Machine-learning estimates, not calculations

- monoclinic HfO2 (space group P21/c), 1NN complex of a single Li interstitial with the N interstitial: estimated HSE06 (remark: shallow levels aren't counted) +3/+2 level relative to the VBM 1.79 eV
- ceria (CeO2) (space group Fm-3m), C_O-Fe_Ce complex: ML-predicted HSE06 (remark: shallow levels aren't counted) (+5/+4) level measured from the valence band maximum 1.42 eV
- anatase TiO2 (space group I41/amd), Te on O's site next to interstitial Ti: ML-estimated HSE06 (remark: shallow levels aren't counted) ε(+6/+4) − E_V 1.64 eV
- bixbyite In2O3, Li_In-Co_i pair: ML-predicted HSE06 (remark: shallow levels aren't counted) transition level above valence band (+2/+1) 0.4 eV
- HfZrO4 (space group Pc), Na in place of one Zr atom paired with a Sc atom occupying a Hf site, an ordered alloy: estimated HSE06 (remark: shallow levels aren't counted) +1/0 ionization level above the VBM 0.64 eV
- wurtzite AlN, substitutional Ga on the N sublattice next to a Si_Al substitution: surrogate HSE06 (remark: shallow levels aren't counted) transition level for +2/+1 relative to the VBM 1.53 eV
- 2H-WSe2 (space group P63/mmc), Sn on W's site next to Zr on W's site: surrogate HSE06 (remark: shallow levels aren't counted) ε(-2/-3) − E_V 1.19 eV
- silicon, first-neighbour pair formed by the Be_i defect and Te occupying one Si site: ML-predicted HSE06 (remark: shallow levels aren't counted) (+1/0) level measured from the valence band maximum 0.97 eV